Estimates for ideal, clean interfaces

compound, method, remark, work of separation W_sep [J/m^2]
hexagonal InN(0001)A/rhombohedral RbHoSe2(0001) stack, ML-predicted r2SCAN+rVV10, -, 0.37
rhombohedral AlF3(0001)/rhombohedral KLaTe2(01-12) stack, ML-predicted r2SCAN+rVV10, -, 1.04
Pm-3m BaMoO3(100) on P-3m1 Pr2O2S(01-11), ML-predicted r2SCAN+rVV10, this method failed a lab check: work of separation, 1.64
hexagonal Dy(10-10)/tetragonal Ti4O5(100) stack, ML-predicted r2SCAN+rVV10, -, 2.77
cubic ZrN(100)/cubic PbSe(100) stack, ML-predicted r2SCAN+rVV10, this method failed a lab check: work of separation, 1.01
cubic SrMg(110)/monoclinic Nb6C5(11-1) stack, ML-predicted r2SCAN+rVV10, -, 2.28
orthorhombic Nb3B4(001)/A15 Nb3Te(110) stack, ML-predicted r2SCAN+rVV10, -, 4.95
tetragonal Nb5Si3(100)/cubic LuRh2(100) stack, ML-predicted r2SCAN+rVV10, -, 4.39
trigonal TiTe2(0001)/monoclinic Sc2Si2O7(110) stack, ML-predicted r2SCAN+rVV10, this method failed a lab check: work of separation, 0.3
tetragonal PbF4(001)/wurtz-stannite AgCd2GaS4(100) stack, ML-predicted r2SCAN+rVV10, -, 0.57
Mn5Si3-type Y5Si3(0001)/hexagonal Cr2AlC(0001) stack, ML-predicted r2SCAN+rVV10, -, 3.62
rhombohedral RbLuO2(10-14)/cubic CeO2(111) stack, ML-predicted r2SCAN+rVV10, -, 0.97
cubic Ba3SnO(110)/cubic Si(110) stack, ML-predicted r2SCAN+rVV10, this method failed a lab check: work of separation, 1.61
cubic Nb3Sn(110)/orthorhombic Ba2ZnBi2(010) stack, ML-predicted r2SCAN+rVV10, this method failed a lab check: work of separation, 1.47
orthorhombic InGaN2(100) [wurtzite (11-20)]/defect chalcopyrite ZnIn2Se4(001) stack, ML-predicted r2SCAN+rVV10, -, 1.48
hexagonal Ni3N(0001)/hexagonal Nb5N6(0001) stack, ML-predicted r2SCAN+rVV10, -, 2.97
cubic Fe(111)/antifluorite Na2O(111) stack, ML-predicted r2SCAN+rVV10, this method failed a lab check: work of separation, 2.05
Fm-3m Ir(100) on I41md TaAs(103), ML-predicted r2SCAN+rVV10, -, 3.84
cubic Si(100)/orthorhombic InI(010) stack, ML-predicted r2SCAN+rVV10, -, 0.76
fcc Rh(110)/cubic Cu3NbS4(110) stack, ML-predicted r2SCAN+rVV10, this method failed a lab check: work of separation, 2.53
P-62m Pd2Si(10-10) on P21/c PrCuS2(001), ML-predicted r2SCAN+rVV10, this method failed a lab check: work of separation, 1.55
marcasite-type NiSb2(101)/C15 LuIr2(111) stack, ML-predicted r2SCAN+rVV10, -, 2.48
Y(0001)/MgTiO3(0001) (ilmenite type), ML-predicted r2SCAN+rVV10, this method failed a lab check: a work of adhesion's change between two substrates, 2.31
Im-3 IrSb3(110) on F-43m ScAuSn(110), ML-predicted r2SCAN+rVV10, -, 2.31
cubic TaC(100)/chalcopyrite-type CuPN2(101) stack, ML-predicted r2SCAN+rVV10, this method failed a lab check: work of separation, 2.18
P4/nmm ThOTe(001) on Pm-3m RbCaF3(100), ML-predicted r2SCAN+rVV10, -, 0.26
cubic YSb(100)/tetragonal Zr9S2(001) stack, ML-predicted r2SCAN+rVV10, -, 1.88
C15 YPt2(111)/palmierite-type Ba3P2O8(0001) stack, ML-predicted r2SCAN+rVV10, this method failed a lab check: work of separation, 1.54
trigonal HfTe2(0001)/tetragonal BaSrTi2O6(110) [perovskite (100)] stack, ML-predicted r2SCAN+rVV10, this method failed a lab check: work of separation, 0.46
cubic MgRh2O4(110)/cubic BAs(110) stack, ML-predicted r2SCAN+rVV10, -, 2.59
tetragonal ScVO4(110)/orthorhombic SrSi6N8(100) stack, ML-predicted r2SCAN+rVV10, -, 2.16
cubic AuZn(110)/tetragonal CoSn2(100) stack, ML-predicted r2SCAN+rVV10, -, 1.66